Surrogate-model predictions

## diamond-cubic Ge (space group Fd-3m), vacant Ge site immediately neighbouring interstitial Co
surrogate HSE06 results
binding energy of the pair in charge state 0: 1.26 eV

## zinc-blende CdTe (space group F-43m), Cl on the Te site paired with Ti in place of one Cd atom
surrogate HSE06 results
defect-pair binding energy for Cl_Te(+1) + Ti_Cd(0) → Cl_Te–Ti_Cd(+1): 0.42 eV

## wurtzite GaN, interstitial Be next to interstitial Cl
ML-HSE06 results
energy gain upon Be_i(+2) + Cl_i(-1) → Be_i–Cl_i(+1): 1.6 eV

## monoclinic ZrO2, nearest-neighbor pair of Y on the Zr site and Mg replacing a Zr atom
ML-HSE06 results
neutral-state association energy: 0.94 eV

## 4H-SiC (space group P63mc), Sb on Si's site next to vanadium (V, which isn't a vacancy) on Si's site
ML-predicted HSE06 results
binding energy ((Sb_{Si}–vanadium_{Si}) (q = +2) formed from Sb_{Si} (q = +1) + vanadium_{Si} (q = +1), positive means attraction): -0.33 eV

## bulk 2H-WSe2, nearest-neighbor pair of a Te_Se substitution and C replacing a W atom
ML-predicted HSE06 results
binding energy of the -2 complex: 0.3 eV

## InGaZnO4 (space group P2/m), one W atom in place of a host In atom as a nearest neighbour of the Ge-on-Ga substitution, an ordered alloy
surrogate HSE06 results
binding energy for all-neutral constituents: -0.34 eV

## zircon, ZrSiO4, Cr at an interstitial site paired with the Sc_Si substitutional defect at nearest-neighbour distance
ML-estimated HSE06 results
binding energy associated with Sc_Si(-1) + Cr_i(0) → Sc_Si–Cr_i(-1): 0.41 eV

## quartz (SiO2) (space group P3221), Ga on Si's site next to P on O's site
ML-estimated HSE06 results
binding energy of the complex formed via Ga_Si(0) + P_O(+1) → Ga_Si–P_O(+1): 3.38 eV

## zinc-blende BN, nearest-neighbour pair of the Ni_i defect and Zr substituting for B
estimated HSE06 results
binding energy with the Fermi level at mid-gap: 0.57 eV

## zinc-blende InP (space group F-43m), Ga at a P site beside C at a P site
ML-predicted HSE06 results
fixed-charge binding energy (q = +3): 1.45 eV

## monoclinic HfO2 (space group P21/c), complex of an extra, interstitial N atom and a Na_i interstitial
ML-HSE06 results
binding energy (positive if they attract) (N_i(+1) + Na_i(+1) → N_i–Na_i(+2)): 0.02 eV

## anatase TiO2 (space group I41/amd), complex of Li at a Ti site and substitutional N on the O sublattice
surrogate HSE06 results
charge-conserving binding energy for Li_Ti(-3) + N_O(-1) → Li_Ti–N_O(-4): -0.5 eV

## monoclinic Ga2O3, Mo_Ga-Te_O pair
ML-predicted HSE06 results
binding energy (positive if they attract) (Mo_Ga(0) + Te_O(0) → Mo_Ga–Te_O(0)): 0.3 eV

## zircon-type HfSiO4, nearest-neighbor pair of an extra, interstitial Fe atom and Be on the Si site
ML-HSE06 results
binding energy of the neutral pair: 6.96 eV

## bixbyite In2O3, nearest-neighbor pair of substitutional W on the In sublattice and a Sc atom occupying an In site
ML-predicted HSE06 results
binding energy, neutral complex from neutral partners: 0.16 eV

## SiGe, ordered as zinc blende (the real alloy is random), La_Si-P_Si pair
ML-predicted HSE06 results
binding energy (positive if they attract) (La_Si(0) + P_Si(+1) → La_Si–P_Si(+1)): 0.27 eV

## zinc-blende AlAs, Si replacing an Al atom next to substitutional Sr on the Al sublattice
ML-predicted HSE06 results
pair binding energy at total charge +2: 0.02 eV

## zinc-blende GaSb, one As atom in place of a host Ga atom paired with a single Si atom replacing Ga at nearest-neighbour distance
surrogate HSE06 results
binding energy associated with As_Ga(0) + Si_Ga(+1) → As_Ga–Si_Ga(+1): 0.13 eV

## rhombohedral LaAlO3, Fe at a site normally held by Al with Cl on the O sublattice as its nearest neighbour
surrogate HSE06 results
binding energy associated with Cl_O(+1) + Fe_Al(+2) → Cl_O–Fe_Al(+3): -0.1 eV

## cubic Sc2O3 (space group Ia-3), Mn on Sc's site next to interstitial Cu
ML-HSE06 results
E_B (neutral): 3.17 eV

## Hf0.5Zr0.5O2 in hafnia's polar orthorhombic form, with Hf and Zr in alternate (001) planes, Be_Zr-Li_i pair
surrogate HSE06 results
binding energy (positive if they attract) (Be_Zr(0) + Li_i(+1) → Be_Zr–Li_i(+1)): 1.21 eV

## θ-Al2O3, La occupying one Al site and Se on the O sublattice side by side
estimated HSE06 results
reaction energy gain for La_Al(0) + Se_O(+1) → La_Al–Se_O(+1): 0.61 eV

## 3C-GaP, K_Ga-Y_Ga pair
estimated HSE06 results
binding energy (positive if they attract) (K_Ga(-1) + Y_Ga(0) → K_Ga–Y_Ga(-1)): 0.12 eV